Estimated by a model fitted to DFT

estimated HSE06 run on zinc-blende InP, nearest-neighbor pair of Zn substituting for In and an Y_In substitution finished: binding energy evaluated at the conduction band's bottom = 0.02 eV
ML-predicted HSE06 run on Si-I, first-neighbour pair formed by Te on the Si sublattice and the Pd_Si substitutional defect (remark: shallow levels aren't counted) finished: distance of the +2/+1 level below the conduction band = 0.89 eV
surrogate HSE06 run on GaSb-I, Se_Sb substitutional defect immediately neighbouring a single C atom replacing Sb finished: binding energy when E_F lies at the conduction band's bottom = 0.13 eV
ML-HSE06 run on α-quartz SiO2 (P3221), substitutional Li on the Si site with Sr at a site normally held by Si as its nearest neighbour finished: fixed-charge binding energy (q = -4) = -1.04 eV
estimated HSE06 run on zinc-blende GaAs (F-43m, No. 216), vanadium interstitial neighboring a Ta dopant on a Ga site finished: binding energy for Ta_Ga^{0} + vanadium_i^{+1} -> (Ta_Ga–vanadium_i)^{+1} (positive if bound) = 0.63 eV
estimated HSE06 run on rock-salt MgO, extra Be atom between lattice sites and N substituting for O on neighbouring sites (remark: shallow levels aren't counted) finished: charge transition level (+2/+1) below the conduction band minimum = 5.96 eV
surrogate HSE06 run on beta-Si3N4, nearest-neighbor pair of a V_Si vacancy and a boron atom occupying a silicon site (remark: shallow levels aren't counted) finished: transition level above valence band (+1/0) = 0.4 eV
ML-HSE06 run on zinc blende Si0.5Ge0.5, missing germanium atom paired with substitutional vanadium on the germanium site, an ordered alloy (remark: shallow levels aren't counted) finished: (1−/0) thermodynamic transition level above the valence band edge = 0.42 eV
ML-estimated HSE06 run on wurtzite ZnO, interstitial S carrying total charge +4 finished: long-range migration barrier = 1.7 eV
surrogate HSE06 run on polar orthorhombic HfO2, Na_Hf-N_i complex finished: binding energy of the -1 complex = 2.13 eV
estimated HSE06 run on tetragonal SrTiO3, Ga_Sr-H_i pair finished: complex binding energy for total charge 0 = 0.51 eV
ML-estimated r2SCAN run on 3C-SiC, Ni_C bound to a nearest-neighbour C vacancy with charge +2 finished: diffusion barrier = 5.92 eV
ML-r2SCAN run on La2O3 (P-3m1), interstitial Sc atom, q = +3, hexagonal finished: diffusion barrier = 1.4 eV
ML-estimated r2SCAN run on rock-salt TiN, He_int finished: migration barrier = 0.82 eV
estimated HSE06 run on C (Fd-3m), Sc on C moving with a neighbouring V_C [-1], diamond-cubic finished: energy barrier for diffusion (excluding formation) = 9.32 eV
surrogate HSE06 run on rutile GeO2 (P42/mnm), nearest-neighbor pair of a Ni_i interstitial and a Cu interstitial finished: binding energy (positive if they attract) (Cu_i(+1) + Ni_i(+1) → Cu_i–Ni_i(+2)) = -0.01 eV
ML-estimated HSE06 run on c-BAs, nearest-neighbour configuration of an extra Na atom between lattice sites and one Cu atom in an interstitial position (remark: shallow levels aren't counted) finished: transition level above valence band (+2/0) = 1.13 eV
surrogate HSE06 run on alpha-GaN, F_N-La_Ga pair finished: binding energy (attraction positive) for F_N(+2) + La_Ga(0) → F_N–La_Ga(+2) = 0.74 eV
ML-estimated HSE06 run on monoclinic ZrO2, W substituting for Zr directly beside the Y-on-Zr substitution finished: binding energy evaluated at the conduction band's bottom = -0.12 eV
surrogate r2SCAN run on Ga2O3, Ni interstitial with charge +3, β-phase finished: migration barrier = 0.57 eV
ML-estimated HSE06 run on cubic Sc2O3 (Ia-3), Cr interstitial paired with a H_i interstitial (remark: shallow levels aren't counted) finished: (+1/0) level measured from the valence band maximum = 3.54 eV
ML-estimated HSE06 run on wurtzite BeO, single Y atom replacing Be and substitutional As on the Be site side by side finished: reaction energy gain for As_Be(+3) + Y_Be(+1) → As_Be–Y_Be(+4) = -2.01 eV
ML-r2SCAN run on Ag (Fm-3m), Lu on the Ag site paired with a Ag vacancy, fcc finished: migration energy = 0.81 eV
ML-HSE06 run on diamond-cubic Ge, complex of bismuth at a germanium site and a vacancy on the germanium site finished: binding energy of the complex formed via Bi_Ge(+1) + v_Ge(-3) → Bi_Ge–v_Ge(-2) = 1.64 eV
ML-HSE06 run on bixbyite In2O3, Nb-on-In substitution and the Ti_In substitutional defect side by side finished: complex binding energy for total charge +3 = -0.5 eV
surrogate HSE06 run on bixbyite Y2O3, substitutional aluminum on the yttrium sublattice paired with copper on the yttrium site finished: pair binding energy at total charge +1 = 1.17 eV
ML-predicted r2SCAN run on hafnon, HfSiO4, +4 state of Mo interstitial finished: migration barrier = 1.24 eV
ML-HSE06 run on InGaZnO4 (P2/m), first-neighbour pair formed by the Ca_In substitutional defect and a single Ti atom replacing Zn, an ordered alloy finished: binding energy with the Fermi level at mid-gap = 0.71 eV
surrogate HSE06 run on bulk 2H-MoS2, Ti on the Mo sublattice with Si occupying one Mo site as its nearest neighbour finished: reaction energy gain for Si_Mo(0) + Ti_Mo(0) → Si_Mo–Ti_Mo(0) = 0.22 eV
estimated HSE06 run on wurtzite AlN, 1NN complex of substitutional C on the Al site with one Mn atom in an interstitial position (remark: shallow levels aren't counted) finished: +3/+2 thermodynamic level below the CBM = 4.47 eV
surrogate r2SCAN run on SnO (P4/nmm), migration of interstitial arsenic, tetragonal, charge +3 finished: migration barrier = 1.08 eV
ML-estimated HSE06 run on rutile TiO2 (P42/mnm), Fe_Ti-Cr_i complex (remark: shallow levels aren't counted) finished: +1/0 thermodynamic level below the CBM = 1.09 eV